# Machine-learning estimates for materials that may not exist

We ran ML-r2SCAN meta-GGA on Sr9Zr3Cd4Te3Se16 (space group P-1, No. 2) and found that its mean κ_lat at 300 K with no phonon–isotope scattering (r2SCAN phonon BTE) is 1.02 W/m-K.
When Cs9V3Ge2PO24 (space group P-1) (at 300 K) is calculated with ML-r2SCAN meta-GGA, the monoisotopic lattice thermal conductivity is 0.49 W/m-K.
When aluminum telluride (space group Cc, No. 9) is calculated with ML-r2SCAN meta-GGA, the mean κ_lat at 300 K with no phonon–isotope scattering (r2SCAN phonon BTE) is 3.8 W/m-K.
When Zn2Ge2AsP3 (space group C2) (at 300 K) is calculated with ML-r2SCAN meta-GGA, the monoisotopic lattice thermal conductivity is 30.6 W/m-K.